Estimates for ideal, clean interfaces

P-6m2 MoC(11-20) on Pm-3m ScAl3(111)
functional: estimated r2SCAN+rVV10
work of separation: 4 J m⁻²

Fm-3m Li2S(110) on Fm-3m SrPo(100)
functional: estimated r2SCAN+rVV10
work of separation: 0.4 J m⁻²

LuMg(100)/InGaP2(001) [zincblende (100)]
functional: estimated r2SCAN+rVV10
remark: this method failed a lab check: work of separation
work of separation: 3 J m⁻²

Gd2BiO2(101)/t-ZrO2(001)
functional: estimated r2SCAN+rVV10
remark: this method failed a lab check: work of separation
work of separation: 1.6 J m⁻²

Pd(001) on Al2SiO5(101) (andalusite structure)
functional: estimated r2SCAN+rVV10
remark: this method failed a lab check: a work of adhesion's change between two substrates
work of separation: 1 J m⁻²

Pmmn TaNi3(001) on P4/nmm PbClF(001)
functional: estimated r2SCAN+rVV10
remark: this method failed a lab check: work of separation
work of separation: 0.7 J m⁻²

TaNi2(110)/LaCd(110)
functional: estimated r2SCAN+rVV10
work of separation: 2.9 J m⁻²

TiO2(101) [I4_1/amd]/YCrO3(110)
functional: estimated r2SCAN+rVV10
work of separation: 1.4 J m⁻²

body-centered cubic W(110)/CuAl2(211)
functional: estimated r2SCAN+rVV10
work of separation: 4 J m⁻²

Na(111)/ScPt(111)
functional: estimated r2SCAN+rVV10
work of separation: 1.5 J m⁻²

Pd(111)/Hf(0001)
functional: estimated r2SCAN+rVV10
work of separation: 5.5 J m⁻²

TiRe(110)/YZn(110)
functional: estimated r2SCAN+rVV10
work of separation: 3.5 J m⁻²

Pnma SrH2(011) on C2221 Y3TaO7(100)
functional: estimated r2SCAN+rVV10
work of separation: 1.2 J m⁻²

PdAs2(111)/NdGa2(0001)
functional: estimated r2SCAN+rVV10
work of separation: 3.3 J m⁻²

P-3m1 Mg3Sb2(0001) on Pm-3m LaAlO3(110)
functional: estimated r2SCAN+rVV10
work of separation: 1.2 J m⁻²

Hf3Te2(001)/Ba2ZrO4(001)
functional: estimated r2SCAN+rVV10
remark: this method failed a lab check: work of separation
work of separation: 0.4 J m⁻²

NbO(100)/BaCu2Se2(100)
functional: estimated r2SCAN+rVV10
remark: this method failed a lab check: work of separation
work of separation: 2.7 J m⁻²

CaTiO3(100)/AgTcO4(001)
functional: estimated r2SCAN+rVV10
work of separation: 0.9 J m⁻²

VN(100)/PtGe2(110)
functional: estimated r2SCAN+rVV10
work of separation: 1.2 J m⁻²

InNbO4(010)/TiS3(001)
functional: estimated r2SCAN+rVV10
work of separation: 0.4 J m⁻²

body-centered cubic W(110)/ScB12(110)
functional: estimated r2SCAN+rVV10
work of separation: 4.8 J m⁻²

BeSe(110)/BaAgSb(10-10)
functional: estimated r2SCAN+rVV10
work of separation: 0.5 J m⁻²

Ra(110)/Ti5Si3(10-10)
functional: estimated r2SCAN+rVV10
work of separation: 1.8 J m⁻²

InTe(100)/Ti3AlC2(0001)
functional: estimated r2SCAN+rVV10
work of separation: 2.9 J m⁻²

FeB(001)/CaAl4O7(100)
functional: estimated r2SCAN+rVV10
remark: this method failed a lab check: work of separation
work of separation: 1.1 J m⁻²

rock salt-type LiCl(110)/Sn(100) interface
functional: estimated r2SCAN+rVV10
remark: this method failed a lab check: a work of adhesion's change between two substrates
work of separation: 0.3 J m⁻²

Pm-3m Pd3Sn(111) on Pm-3m NbIr3(111)
functional: estimated r2SCAN+rVV10
work of separation: 4.3 J m⁻²

V5Si3(110)/MgAu(100)
functional: estimated r2SCAN+rVV10
work of separation: 3.1 J m⁻²

ζ-Fe2N-type Mo2C(111)/Sr(001) interface
functional: estimated r2SCAN+rVV10
remark: this method has passed no lab check, and failed one on pairs that react
work of separation: 1.9 J m⁻²

Sb(0001)/Rh(100)
functional: estimated r2SCAN+rVV10
work of separation: 2.7 J m⁻²

SrO(100)/AgLaOS(001)
functional: estimated r2SCAN+rVV10
work of separation: 1.2 J m⁻²

P63/mmc InSe(0001) on I-42d CuInSe2(110)
functional: estimated r2SCAN+rVV10
work of separation: 0.2 J m⁻²